Surrogate-model predictions

{"compound": "Fm-3m LuS(100) on Pn-3m SiC2N4(110)", "method": "ML-r²SCAN+rVV10", "remark": "this method failed a lab check: work of separation", "W_sep [J/m^2]": 0.7}
{"compound": "tetragonal Zr₂Ni(101)/NaCl-type terbium monotelluride (100)", "method": "ML-r²SCAN+rVV10", "W_sep [J/m^2]": 1.8}
{"compound": "cubic Ir₃Ge₇(110)/B2 TiRe(110)", "method": "ML-r²SCAN+rVV10", "W_sep [J/m^2]": 4.3}
{"compound": "B₂₇-TiB(210)/tetragonal ditantalum boride (101)", "method": "ML-r²SCAN+rVV10", "W_sep [J/m^2]": 4.6}
{"compound": "cubic gallium arsenide (110)/half-Heusler VFeSb(110)", "method": "ML-r²SCAN+rVV10", "W_sep [J/m^2]": 2.5}
{"compound": "Fm-3m Co(100) on P63/mmc Mg(0001)", "method": "ML-r²SCAN+rVV10", "W_sep [J/m^2]": 2.7}
{"compound": "cubic calcium(100)/α-Al(111)", "method": "ML-r²SCAN+rVV10", "W_sep [J/m^2]": 1.5}
{"compound": "P63/mmc Mg(10-10) on Fm-3m ErSb(100)", "method": "ML-r²SCAN+rVV10", "W_sep [J/m^2]": 1.1}